Task: estimate the ML-DFT-r2SCAN result for W$_{4}$NbSn$_{2}$ (R$\bar{3}$m, #166).
Answer: N(E$_{F}$) 0.465 per eV per atom

Task: estimate the ML-DFT-r2SCAN result for Mg$_{2}$PdAg$_{8}$ (P4/mmm, #123).
Answer: N(E$_{F}$) 0.291 per eV per atom

Q: What does ML-DFT-r2SCAN give for Sc$_{3}$Pd$_{12}$Sb (P4/mmm, #123)?
A: The N(E$_{F}$) is 0.371 per eV per atom.

Q: What does ML-DFT-r2SCAN give for Pd$_{12}$Si$_{3}$Ta (P4/mmm, #123)?
A: The N(E$_{F}$) is 0.251 per eV per atom.

Q: What does ML-DFT-r2SCAN give for Ti$_{11}$Ni$_{4}$ (P4$_{2}$/mnm, #136)?
A: The N(E$_{F}$) is 0.84 per eV per atom.

Q: What does ML-DFT-r2SCAN give for ZrIrCuIn (F-43m)?
A: The N(E$_{F}$) is 0.657 per eV per atom.

Task: estimate the ML-DFT-r2SCAN result for Li$_{6}$LaV$_{2}$Si$_{9}$ (I4/mmm, #139).
Answer: N(E$_{F}$) 0.293 per eV per atom

Q: What does ML-DFT-r2SCAN give for CrCuPd$_{7}$Au$_{7}$ (C2, #5)?
A: The N(E$_{F}$) is 0.550 per eV per atom.

Task: estimate the ML-DFT-r2SCAN result for AgAu3Al2 (Cmmm).
Answer: N(E$_{F}$) 0.242 per eV per atom

Q: What does ML-r²SCAN+rVV10 give for KNp$_{3}$O$_{6}$ (P2$_{1}$/m, #11)?
A: The N(E$_{F}$) is 0.221 per eV per atom.

Task: estimate the ML-r²SCAN+rVV10 result for MgBeAgS7 (Imm2).
Answer: N(E$_{F}$) 0.250 per eV per atom

Q: What does ML-DFT-r2SCAN give for Cu$_{13}$Ni$_{2}$Sn$_{5}$Pd$_{4}$ (P4/mmm, #123)?
A: The N(E$_{F}$) is 0.358 per eV per atom.

Q: What does ML-DFT-r2SCAN give for YMg2Al21Cu6 (P-6m2)?
A: The N(E$_{F}$) is 0.342 per eV per atom.

Task: estimate the ML-DFT-r2SCAN result for Te3Pt4Y2 (C2/m).
Answer: N(E$_{F}$) 0.250 per eV per atom

Q: What does ML-DFT-r2SCAN give for PdMnNi$_{2}$ (P2$_{1}$2$_{1}$2$_{1}$, #19)?
A: The N(E$_{F}$) is 0.668 per eV per atom.

Q: What does ML-DFT-r2SCAN give for Ni$_{7}$InZn$_{2}$ (I4/mmm, #139)?
A: The N(E$_{F}$) is 0.72 per eV per atom.

Task: estimate the ML-DFT-r2SCAN result for La12Be32In9Si16 (Immm).
Answer: N(E$_{F}$) 0.185 per eV per atom

Task: estimate the ML-DFT-r2SCAN result for LaB$_{2}$N$_{2}$ (P4/mbm, #127).
Answer: N(E$_{F}$) 0.188 per eV per atom

Q: What does ML-DFT-r2SCAN give for CoBiSn$_{3}$ (C2/m, #12)?
A: The N(E$_{F}$) is 0.434 per eV per atom.

Q: What does ML-r²SCAN+rVV10 give for La$_{4}$AlSeS$_{2}$ (Fmmm, #69)?
A: The N(E$_{F}$) is 0.477 per eV per atom.

Task: estimate the ML-r²SCAN+rVV10 result for TaFe$_{2}$Se$_{6}$ (C2/m, #12).
Answer: N(E$_{F}$) 0.322 per eV per atom

Q: What does ML-DFT-r2SCAN give for Ti$_{4}$ZnFe$_{2}$ (Cmcm, #63)?
A: The N(E$_{F}$) is 0.673 per eV per atom.

Task: estimate the ML-DFT-r2SCAN result for NiIr (R$\bar{3}$m, #166).
Answer: N(E$_{F}$) 1.06 per eV per atom

Q: What does ML-r²SCAN+rVV10 give for Sr$_{6}$GaI$_{5}$ (C2/m, #12)?
A: The N(E$_{F}$) is 0.365 per eV per atom.